Learned estimates of DFT results for known or invented materials.

ML-r²SCAN+rVV10 with HSE06 band edges run on MgCl2(0001) [P-3m1]/Ge(111) [Fd-3m] heterojunction, lattice match 3 finished: valence band offset ΔEv (positive if lower in the substrate) = -4.3 eV